According to ML-DFT-r2SCAN, SrPd5P2 (space group Immm) has a formation energy per atom of -0.70 eV atom⁻¹. According to ML-r²SCAN+rVV10, a-B₂₇.₆Si₇.₅Zn₄.₃O₆₀.₆ (remark: a learned potential made the glass) has a density ρ of 2.24 g/cm^3. According to ML-DFT-HSE06, a sulfur antisite on the cadmium site in trigonal ordered Mg₀.₂Cd₀.₈S (space group P3m1, No. 156) (remark: further charges may be stable) has a (+1/0) defect level above the top of the valence band of 0.70 eV. According to ML-r²SCAN with HSE06 band edges, MnCoSi in contact with c-BN (001) (remark: this method failed a lab check) has a Schottky barrier height for electrons of 3.22 eV. According to ML-r²SCAN, quasi-harmonic to first order, rhombohedral Gd₃PSe₃ (space group R3c, No. 161) has a r²SCAN orientation-averaged coefficient of linear thermal expansion at 300 K of 13.2 ×10⁻⁶ K⁻¹. According to ML-DFT-r2SCAN, largely disordered Mg3Mo on amorphous ZrO2 (remark: a learned potential made the glass) has an unrelaxed work of adhesion of 2.83 J/m2. According to ML-HSE06+SOC, SiGe (50% Ge)/SiGe (34.375% Ge), strained to Si₀.₂₅Ge₀.₇₅ (001) (remark: this method failed a lab check) has a conduction band lineup (second layer measured from the first layer) of -0.16 eV. At the ML-DFT-r2SCAN level, a neutral rhodium vacancy in orthorhombic SrYRh₂Zn (space group Imm2, No. 44) (μ_Rh at the Rh-rich limit) shows an energy of formation of 1.48 eV.